AlCo15Cu3La5 [P4/mmm]
functional: ML-r²SCAN
resistivity ρ at 300 K: 65 μΩ-cm

P42/mnm MnO2(100) on P21/c Ba2Bi2O5(100)
functional: ML-r2SCAN+rVV10 with HSE06 band edges
Ev(film) - Ev(substrate): -0.8 eV

Ba3Sc4O9 [Pm], (210) surface
functional: ML-r²SCAN
VBM depth below vacuum: 4.5 eV

GaGeSb [Imma], (112) surface
functional: ML-r2SCAN+rVV10
E_surf: 0.8 J/m²